* Li2Te3Th in Fddd, orthorhombic, (001) facet: ML-r²SCAN+rVV10 surface energy 0.41 J/m²
* Ca5Au2N4 in P4/ncc, (110) surface: ML-r2SCAN surface energy 0.77 J/m²
* Rh2SnY2 in P4/mbm, tetragonal, (301) facet: ML-r2SCAN surface energy 1.23 J/m²
* Ge3Ni in P63/mmc, hexagonal, (20-21) facet: ML-r²SCAN+rVV10 surface energy 0.90 J/m²
* CeO6Ti2 in C2/c, monoclinic, (110) facet: ML-r²SCAN+rVV10 surface energy 1.02 J/m²
* C6H12O4S in P21, monoclinic, (010) facet: ML-r²SCAN+rVV10 surface energy 0.13 J/m²
* Ba2La3Te6 in C2/m, monoclinic, (131) facet: ML-r²SCAN+rVV10 surface energy 0.44 J/m²
* H6KLuMg in P-6m2, hexagonal, (10-11) facet: ML-r²SCAN+rVV10 surface energy 0.58 J/m²